Machine-learning estimates, not calculations

## hexagonal GaN (11-20)/FeS2 (100) junction
ML-estimated r²SCAN+rVV10 results
work of interfacial separation: 2.3 J/m^2

## Fm-3m SrO(100) on I4/m Ba2CaWO6(001)
ML-estimated r²SCAN+rVV10 results
work of interfacial separation: 0.9 J/m^2